Surrogate-model predictions

surrogate r²SCAN+rVV10 run on β-Mo2N(001) on a tetragonal SrTiN2(001) substrate (remark: this method failed a lab check: work of separation) finished: work of separation = 1.2 J/m²
surrogate r²SCAN+rVV10 run on tetragonal pentamolybdenum trisilicide (101) on a monoclinic molybdenum dioxide (100) substrate finished: work of separation = 2.5 J/m²
surrogate r²SCAN+rVV10 run on cubic LaNi2(111) on a monoclinic indium germanate (010) substrate (remark: this method failed a lab check: work of separation) finished: work of separation = 2.7 J/m²
surrogate r²SCAN+rVV10 run on monoclinic Ni3Sn4(001) on a tetragonal copper dialuminide (110) substrate finished: work of separation = 2.1 J/m²
surrogate r²SCAN+rVV10 run on tetragonal V3B2(201) on a cubic zirconium nitride (100) substrate finished: work of separation = 3 J/m²
surrogate r²SCAN+rVV10 run on MAX-phase Zr2InN(0001) on a tetragonal Nb5Ge3(101) substrate finished: work of separation = 3.9 J/m²
surrogate r²SCAN+rVV10 run on cubic LuPd(110) on a tetragonal pentatungsten trisilicide (100) substrate finished: work of separation = 2.4 J/m²
surrogate r²SCAN+rVV10 run on cubic Ta3Al2C(100) on a rock-salt strontium polonide (100) substrate (remark: this method failed a lab check: work of separation) finished: work of separation = 1.5 J/m²
surrogate r²SCAN+rVV10 run on I4/mcm Ni2B(101) on C2/m BiS2(110) (remark: this method failed a lab check: work of separation) finished: work of separation = 2 J/m²
surrogate r²SCAN+rVV10 run on MAX-phase Ti2GaN(10-10) on an orthorhombic barium zinc oxysulfide (110) substrate (remark: this method failed a lab check: work of separation) finished: work of separation = 1.9 J/m²
surrogate r²SCAN+rVV10 run on cubic LaPd3(110) on a cubic trivanadium silicide (110) substrate finished: work of separation = 4.3 J/m²
surrogate r²SCAN+rVV10 run on hexagonal hafnium(0001) on a fcc thorium(100) substrate finished: work of separation = 2.8 J/m²
surrogate r²SCAN+rVV10 run on Immm Nb3B4(001) on Fm-3m SrS(100) (remark: this method failed a lab check: work of separation) finished: work of separation = 1 J/m²
surrogate r²SCAN+rVV10 run on cubic aluminum arsenide (110) on an orthorhombic gold(III) oxide (110) substrate finished: work of separation = 3.8 J/m²
surrogate r²SCAN+rVV10 run on Pm-3m HfRu(111) on I4/mcm Mo2B(001) finished: work of separation = 4.9 J/m²
surrogate r²SCAN+rVV10 run on orthorhombic SrNbO3(100) on a tetragonal copper dialuminide (101) substrate finished: work of separation = 1.8 J/m²
surrogate r²SCAN+rVV10 run on P-6m2 MoP(10-11) on I4/mcm KN3(112) (remark: this method failed a lab check: work of separation) finished: work of separation = 0.9 J/m²
surrogate r²SCAN+rVV10 run on orthorhombic Y4C5(110) on a tetragonal SrGa4(101) substrate finished: work of separation = 1.6 J/m²
surrogate r²SCAN+rVV10 run on orthorhombic dimolybdenum carbide (111) on an orthorhombic copper germanium telluride (010) substrate finished: work of separation = 2.2 J/m²
surrogate r²SCAN+rVV10 run on C15 NdMg2(110) on a silica(100) (I-42d) substrate (remark: this method failed a lab check: work of separation) finished: work of separation = 2.8 J/m²
surrogate r²SCAN+rVV10 run on C15 HfMo2(111) on a CsCl-type TmTl(111) substrate finished: work of separation = 3.7 J/m²
surrogate r²SCAN+rVV10 run on fcc platinum(111) on a D0a TaNi3(001) substrate finished: work of separation = 4.8 J/m²
surrogate r²SCAN+rVV10 run on hexagonal YGa2(11-20) on a TiSi2-type RuAl2(001) substrate (remark: this method failed a lab check: work of separation) finished: work of separation = 2.7 J/m²
surrogate r²SCAN+rVV10 run on P63/mmc Ti3SiC2(10-12) on P4/mmm NbRu(101) finished: work of separation = 4.2 J/m²
surrogate r²SCAN+rVV10 run on cubic cadmium sulfide (110) on a cubic indium arsenide (100) substrate finished: work of separation = 0.8 J/m²
surrogate r²SCAN+rVV10 run on orthorhombic silicon diselenide (010) on a tetragonal Ba3In2O6(001) substrate finished: work of separation = 0.3 J/m²
surrogate r²SCAN+rVV10 run on Fm-3m LaMg3(110) on Pnma La2TiO5(001) (remark: this method failed a lab check: work of separation) finished: work of separation = 1.4 J/m²
surrogate r²SCAN+rVV10 run on B2 ErMg(100) on an orthorhombic dicalcium germanide (001) substrate (remark: this method failed a lab check: work of separation) finished: work of separation = 1.4 J/m²
surrogate r²SCAN+rVV10 run on tetragonal silver indium selenide (101) on a rhombohedral ferric oxide (01-12) substrate finished: work of separation = 0.7 J/m²
surrogate r²SCAN+rVV10 run on β-Mo2N(101) on a hexagonal ruthenium(0001) substrate finished: work of separation = 5.1 J/m²
surrogate r²SCAN+rVV10 run on antiperovskite Ti3InN(110) on a cubic cobalt monosilicide (100) substrate finished: work of separation = 4.1 J/m²
surrogate r²SCAN+rVV10 run on tetragonal lead titanate (100) on a monoclinic hafnium triselenide (001) substrate finished: work of separation = 0.4 J/m²